formula, symmetry, case, method, remark, result
rhombohedral Cd1 N2 Sn1, No. 166, tin-site gallium, ML-r²SCAN with HSE06 band edges, further charges may be stable, transition level above valence band (0/-1) 0.1 eV
beta-SnB4O7, -, tin-site cobalt, ML-r²SCAN with HSE06 band edges, further charges may be stable, transition level above valence band (0/-1) 3.5 eV
monoclinic Ga3 Mg1 Sr3, No. 12, -, "ML-r²SCAN, quasi-harmonic to first order", -, mean linear thermal expansion at 300 K by r2SCAN 18 10⁻⁶/K
amorphous La0.9Hf0.1O0.94P0.4/1L-WS2 interface, -, -, ML-r²SCAN with hybrid band edges, a learned potential made the glass; this method failed a lab check, electron barrier 2.4 eV
amorphous HfSiAlOx (Hf:Si:Al = 46:28:26), -, -, ML-r²SCAN with HSE06's shift, a learned potential made the glass; this method failed a lab check, predicted Tauc gap 5.9 eV
(10-12) trigonal Ba1 Sn2 Te2 surface, No. 164, -, ML-r²SCAN, -, work function 4.1 eV
monoclinic ordered In0.25Ga0.75N, No. 8, -, ML-G0W0 with spin-orbit coupling, -, predicted band gap 2.3 eV
cubic Co2 O7 Os2, No. 227, -, ML-r²SCAN, without LO-TO splitting, highest zone-center phonon frequency 784 cm⁻¹
rhombohedral In1 O6 Sb3, No. 148, -, ML-r²SCAN+rVV10, -, mean lattice thermal conductivity with one isotope of each element at 300 K by the Boltzmann equation in r2SCAN 3.1 W/(m K)
triclinic Ag1 Br1 Cs1 F8 Ru1, No. 2, -, ML-r²SCAN, without LO-TO splitting, highest zone-center phonon frequency 619 cm⁻¹
AgZn4Ga, I4/mcm, -, ML-r²SCAN, -, plasma frequency 6.4 eV
hexagonal In1 S6 Ta3, No. 193, -, ML-r²SCAN, -, formation energy -1.2 eV per atom
Zn6GaPt, Cmmm, -, ML-r²SCAN, -, predicted band gap 0.0 eV
rhombohedral C3 N6 Sc2, No. 167, -, ML-r²SCAN, -, bulk modulus 89 GPa
(001) monoclinic Al5 Ca2 F19 surface, No. 11, from the bulk band edges, ML-r²SCAN, -, ionization potential 10.3 eV
Zr2MoCN, P4/nmm, -, ML-PBEsol, -, resistivity at 300 K 18 μΩ cm